Calculated results with some random noise added

wurtzite gallium nitride, Zn-B pair (Zn_Ga–B_Ga) by approximate HSE06 => ε(0/1−) − Ev 0.3 eV
α-germanium, As-As pair (As_Ge–As_Ge) by approximate HSE06 => binding energy for Fermi energy at mid-gap (energy cost of separating the pair) -0.62 eV
monoclinic hafnium oxide, Ta-C pair (Ta_Hf–C_O) by approximate HSE06 (remark: C_O–Ta_Hf(+7) may not be converged; the host may rearrange around C_O(+6); C_O(+6) may not be converged) => binding energy for C_O•••••• + Ta_Hf• ⇌ (C_O-Ta_Hf)••••••• (energy cost of separating the pair) -1.76 eV
cubic Sc2O3 (Ia-3), vacancy of O next to a vacancy of O by approximate HSE06 (remark: at or just beyond a band edge in HSE06) => Ec − ε(1−/2−) -0.55 eV
zinc-blende ZnSe (F4̄3m), Cl-Cl pair (Cl_Se–Cl_Se) by approximate HSE06 => binding energy for Fermi energy at mid-gap (energy cost of separating the pair) -0.49 eV
2H-aluminum nitride, vacancy-Si pair (V_Al–Si_Al) by approximate HSE06 (remark: v_Al can rearrange into a lower defect) => binding energy for Si_Al• + V_Al′′ ⇌ (Si_Al-V_Al)′ (energy cost of separating the pair) 1.9 eV
zircon-type ZrSiO₄, Ta interstitial migration, +5 charge state by approximate r²SCAN => Em along [0 0 1] 1.92 eV
GeO2 (P3121), C migration by the interstitial mechanism, α-quartz, charge +4 by approximate HSE06 (remark: r2SCAN's barrier changed by +0.40 eV from the smaller supercell to the larger, so it may not be converged in the cell's size; In r2SCAN a form with the displaced host atom further from the guest, or the host further rearranged, lies up to 0.3 eV below the lowest compact form) => migration barrier for 3D percolation 1.32 eV
diamond cubic silicon, P-Au pair (P_Si–Au_Si) by approximate HSE06 => binding energy for Au_Si′ + P_Si• + e⁻ ⇌ (Au_Si-P_Si)′ (energy cost of separating the pair) 1.55 eV
β-silicon carbide, P-O pair (P_Si–O_C) by approximate HSE06 => ε(2+/1+) − Ev 0.69 eV
bixbyite indium oxide, Si-Ge pair (Si_In–Ge_In) by approximate HSE06 => binding energy for Ge_In• + Si_In• ⇌ (Ge_In-Si_In)•• (energy cost of separating the pair) -0.17 eV
monoclinic gallium oxide, Li-Zn pair (Liᵢ–Zn_Ga) by approximate HSE06 => ε(2+/1+) − Ev 0.52 eV
zinc-blende boron arsenide, Ti interstitial migration, neutral, unpaired electrons: 2 by approximate r²SCAN => migration barrier for 3D percolation 2.6 eV
rock-salt magnesium oxide, N–vacancy pair moving on the O sublattice, -1 charge state by approximate r²SCAN => migration barrier for 3D percolation 5.56 eV
HZO (Pc), La-C pair (La_Zr–C_O), alloy in an ordered configuration by approximate HSE06 => ε(1+/0) − Ev 2.7 eV
C (Fd-3m), P on C's site by approximate HSE06 => ε(1+/0) − Ev 4.63 eV
hafnium silicate (I4₁/amd), vacancy-Si pair (V_O–Si_Hf) by approximate HSE06 (remark: the host may rearrange around Si_Hf(+2)) => binding energy for Fermi energy at the valence band edge (energy cost of separating the pair) 0.64 eV
Si2N2O (Cmc21), interstitial H next to interstitial H by approximate HSE06 (remark: the host may rearrange around H_i–H_i(-2)) => ε(0/2−) − Ev 5.43 eV
zinc-blende gallium phosphide, N interstitial migration, -1 charge state by approximate r²SCAN => migration barrier for 3D percolation 1.67 eV
IGZO (P2/m), Zn-Si pair (Zn_Ga–Si_Ga), alloy in an ordered configuration by approximate HSE06 => binding energy for Si_Ga• + Zn_Ga× ⇌ (Si_Ga-Zn_Ga)• (energy cost of separating the pair) 0.49 eV
tetragonal strontium titanate (I4/mcm), vacancy-Na pair (V_Sr–Na_Sr) by approximate HSE06 (remark: sensitive to the host's soft mode; the perfect host can distort, which the reference lacks; the host may rearrange around Na_Sr–v_Sr(0); the host may rearrange around v_Sr(0)) => binding energy for neutral defects (energy cost of separating the pair) 0.19 eV
ZB gallium arsenide, Sn-N pair (Sn_Ga–N_As) by approximate HSE06 => ε(0/1−) − Ev 1.31 eV
β-Si3N4 (P63/m), Hf on Si's site next to Si on N's site by approximate HSE06 => binding energy for Hf_Si× + Si_N• ⇌ (Hf_Si-Si_N)• (energy cost of separating the pair) -0.21 eV
bixbyite yttrium oxide, H interstitial migration, +1 charge state by approximate HSE06 => migration barrier for 3D percolation 1.34 eV